Calculated results with some random noise added

{"formula": "zinc-blende GaAs", "sg": "F-43m", "case": "Zn on Ga's site next to interstitial Li", "xc": "approximate HSE06 hybrid DFT", "binding energy of the complex (n-type limit, EF = Ec, positive if bound) [eV]": 0.41}
{"formula": "4H-SiC", "sg": "P63mc, hexagonal", "case": "F-Be pair (F_C–Be_Si)", "xc": "approximate HSE06 hybrid DFT", "binding energy of the complex (EF = Ev + Eg/2, positive if bound) [eV]": 3.56}
{"formula": "baddeleyite (ZrO2)", "case": "vacancy-Nb pair (V_O–Nb_Zr)", "xc": "approximate HSE06 hybrid DFT", "binding energy of the complex (Nb_Zr[-] + V_O[0] → (Nb_Zr-V_O)[-], positive if bound) [eV]": -0.15}
{"formula": "m-HfO2", "case": "W-Ba pair (W_Hf–Ba_Hf)", "xc": "approximate HSE06 hybrid DFT", "E(-/2-) - E_VBM [eV]": 4.01}
{"formula": "alpha-Al2O3", "sg": "R-3c, rhombohedral", "case": "Ge-Cl pair (Ge_Al–Cl_O)", "xc": "approximate HSE06 hybrid DFT", "binding energy of the complex (p-type limit, EF = Ev, positive if bound) [eV]": -0.57}
{"formula": "Ga2O3", "sg": "C2/m", "case": "He migration by the interstitial mechanism, β-phase, charge 0", "xc": "approximate HSE06 hybrid DFT", "migration energy along [0 1 0] [eV]": 0.72}
{"formula": "monoclinic ordered Hf0.5Zr0.5O2", "sg": "Pc, monoclinic", "case": "Ta-Mg pair (Ta_Hf–Mg_Hf), ordered mixed crystal", "xc": "approximate HSE06 hybrid DFT", "remark": "the host may rearrange around Mg_Hf–Ta_Hf(+2); the host may rearrange around Mg_Hf(+1); a lower state of Mg_Hf(+1) may be missing", "binding energy of the complex (Fermi level at the host's own trapped hole's level, positive if bound) [eV]": 0.03}